# Neural-network predictions for materials that may not exist

When orthorhombic Bi2WO6 [Aea2] is calculated with ML-HSE06 hybrid DFT, the E_form is -1.6 eV atom⁻¹. We ran ML-HSE06 hybrid DFT on substitutional F on the O site (F_O) in orthorhombic ZrO2 [Pbca] (remark: further charges may be stable) and found that its charge-state transition level (1+/0) referenced to the VBM is 5.1 eV.